ML estimates for possibly hypothetical materials

Calculations on Ca3CuGa3Si2 (P-62m) with ML-r²SCAN yield a bulk modulus of 65 GPa. With ML-r2SCAN+rVV10 with HSE06 band edges, we obtain for Al incorporated on the Ca sublattice (Al_Ca) in CaHgZn2Se4 (I-42m) (in the growth that favours it most) (remark: further charges may be stable) a midgap formation energy of 0.02 eV.